Neural-network predictions for possibly hypothetical materials.

ML-r2SCAN meta-GGA predicts that the TaCrGe(0001) surface [P-62m] has a WF of 4.08 eV.
ML-r2SCAN+rVV10 predicts that Cs10Pu3Pa2I14Br16 [I4/mmm] has an effective mass of electrons of 10.6 m0.
ML-r2SCAN+rVV10 gives KPtPaSe3 [Cmcm] a predicted bandgap of 0.58 eV.
ML-r2SCAN and r2SCAN+rVV10 gives Lu3InSi4Se12 [P-6c2] a low-frequency dielectric constant of 10.1.
ML-r2SCAN+U predicts that GeNaMoO4 [Imma] (remark: without LO-TO splitting) has a maximum zone-center phonon frequency (no LO-TO splitting) of 753 cm-1.
ML-HSE06 hybrid DFT predicts that CaYInSe4 [P2/m] has a predicted bandgap of 1.57 eV.
ML-r2SCAN meta-GGA gives amorphous La-Nb-O (cation ratio La:Nb = 65:35) (remark: a learned potential made the glass) a static k value of 23.8.
ML-r2SCAN meta-GGA gives the (001) surface of Hf9Al2Ag3Sn4Ru7 [P2/m] a WF of 4.29 eV.
ML-r2SCAN+rVV10 gives the C5H9NO3S(101) surface [P-1] (from the bulk band edges) an ionisation energy of 5.99 eV.
ML-r2SCAN meta-GGA predicts that the Pt(As) alloy at 450 K has a ΔG_seg (bulk → GB) of -0.76 eV.
ML-r2SCAN meta-GGA gives HfFe4Pt [F-43m] a free-carrier plasma frequency of 3.18 eV.
ML-r2SCAN, quasi-harmonic to first order gives Lu2Sc7N9 [R-3] a r²SCAN orientation-averaged coefficient of linear thermal expansion at 300 K of 8.5 10⁻⁶/K.
ML-DD-r2SCANH with spin-orbit coupling predicts that SrLaAgS3 [Pnma] has a predicted bandgap of 3.03 eV.
ML-r2SCAN meta-GGA predicts that amorphous Si86Y8B6 oxide (remark: a learned potential made the glass) has a static k value of 4.52.
ML-r2SCANh gives HgZnSi2As3P [P1] an enthalpy of formation of -0.20 eV/atom.
ML-HSE06 hybrid DFT gives Ga on Zn's site in ZnGa2S2O2 [Pc] (remark: further charges may be stable) an E(1+/0) - E_VBM of 3.23 eV.
ML-r2SCAN+rVV10 predicts that Sr2CuGe [R3m] has an elastic shear modulus of 11.8 GPa.
an ML model of the study of a defect (r2SCAN, against HSE06's band edges) gives a lithium interstitial in barium monoxide (BaO) [P6_3/mmc] (remark: further charges may be stable) a defect formation energy at mid-gap under the most favorable growth conditions of 0.41 eV.
ML-r2SCAN+rVV10 predicts that a bilayer of Mn2VTe2 (remark: this method failed a lab check) has a work of adhesion (W_ad) of 0.347 J m-2.
ML-r2SCAN+rVV10 predicts that the interface between Ir (001) and LaOBr (001) (matlockite structure) (remark: this method failed a lab check) has a separation work of 0.65 J m-2.
ML-r2SCAN+rVV10 predicts that CaLaSb [I4/mmm] has a predicted bandgap of 0.00 eV.
ML-r2SCAN+rVV10 with HSE06 band edges gives the Ni3Sn4 (20-1)/YN (100) interface (remark: this method failed a lab check) a barrier height Φ_Bn of -0.11 eV.
ML-r2SCAN meta-GGA gives RaF4 [C2221] (remark: without LO-TO splitting) a maximum zone-center phonon frequency (no LO-TO splitting) of 539 cm-1.
ML-r2SCAN meta-GGA predicts that ScCo on 4H-SiC(0001) has a specific interface energy γ_i of 1.52 J m-2.
ML-r2SCAN+rVV10 gives V(110) on LaB6(111) (calcium hexaboride structure) (remark: this method failed a lab check) a separation work of 3.55 J m-2.
ML-r2SCAN meta-GGA gives Li2PbCdO4 [I-42m] (remark: without LO-TO splitting) a maximum zone-center phonon frequency (no LO-TO splitting) of 575 cm-1.
ML-r2SCAN meta-GGA gives Be3In2Bi6B4O21 [P-421m] (remark: without LO-TO splitting) a maximum zone-center phonon frequency (no LO-TO splitting) of 1242 cm-1.
ML-r2SCAN+rVV10 gives the graphite/1L-MoSSe (S side down) contact an unrelaxed work of separation W_sep of 0.33 J m-2.
an ML model of a learned potential gives amorphous Sr-doped Ga2O3 (21 cation % Sr) a volumetric mass density of 4.22 g cm⁻³.
an ML model of the study of a defect (r2SCAN, against HSE06's band edges) predicts that carbon at the bismuth position in Bi14O20(SO4) [Cm] (remark: further charges may be stable) has a defect formation energy at mid-gap under the most favorable growth conditions of 2.26 eV.
ML-r2SCAN meta-GGA predicts that layered perovskite LiLaTiO4 has an electronic dielectric constant of 4.47.
ML-r2SCAN+rVV10 gives Sc4As2S3 [Cm] an enthalpy of formation of -1.92 eV/atom.